Values estimated by a neural network for possibly hypothetical materials (not calculations).

We ran ML-r²SCAN+rVV10 on trigonal TlU(PO4)2 (P-3m1) and found that its effective hole mass is 9.6 m0.

When tetragonal RbLuOTe (P4/nmm) is calculated with ML-DFT-r2SCAN, the effective hole mass is 0.66 m0.